Estimated by a model fitted to DFT

PbSe(100)/CuPN₂(101) interface | surrogate r2SCAN+rVV10 | work of interfacial separation: 1.5 J m-2
P63/m Nb3S4(10-10) on Pm-3m YMg(110) | surrogate r2SCAN+rVV10 | work of interfacial separation: 2.2 J m-2
Co₂AlSi₂(11-20)/NiSi₂(110) interface | surrogate r2SCAN+rVV10 | work of interfacial separation: 2.9 J m-2
InTaO₄(11-1)/MnF₂(110) interface | surrogate r2SCAN+rVV10 | work of interfacial separation: 0.8 J m-2
NdMg₂(111)/Ru(0001) interface | surrogate r2SCAN+rVV10 | work of interfacial separation: 3.5 J m-2
Pd₃Te₂(021)/Ta₂Si(211) interface | surrogate r2SCAN+rVV10 | work of interfacial separation: 3.1 J m-2
Ti(0001) on Li-ended LiAlO2(101) (γ-LiAlO2 structure) | surrogate r2SCAN+rVV10 (remark: this method failed a lab check: a work of adhesion's change between two substrates) | work of separation (WoS): 1.3 J m-2
ZrN(100)/LaBO₃(101) interface | surrogate r2SCAN+rVV10 (remark: this method failed a lab check: work of separation) | work of interfacial separation: 1.2 J m-2
TiTc(110)/Ti₃AlC₂(0001) interface | surrogate r2SCAN+rVV10 | work of interfacial separation: 4.6 J m-2
BaO₂H₂(001)/RbCaF₃(100) interface | surrogate r2SCAN+rVV10 | work of interfacial separation: 0.8 J m-2
body-centered cubic W(100)/V₃Ge(100) interface | surrogate r2SCAN+rVV10 | work of interfacial separation: 5.4 J m-2
Ta₄N₅(001)/AgSbF₆(100) interface | surrogate r2SCAN+rVV10 (remark: this method failed a lab check: work of separation) | work of interfacial separation: 2.8 J m-2
Sr₃SiO(010)/LiC(011) interface | surrogate r2SCAN+rVV10 | work of interfacial separation: 0.8 J m-2
Au(001) deposited on delafossite-type PtCoO₂(11−20) | surrogate r2SCAN+rVV10 (remark: this method has passed no lab check, and failed one on pairs that react) | work of separation (WoS): 1.9 J m-2
HfB₁₂(100)/Sb₂Te₂Se(0001) interface | surrogate r2SCAN+rVV10 (remark: this method failed a lab check: work of separation) | work of interfacial separation: 0.5 J m-2
P21/c MoO2(010) on P3221 SiO2(10-10) | surrogate r2SCAN+rVV10 (remark: this method failed a lab check: work of separation) | work of interfacial separation: 2 J m-2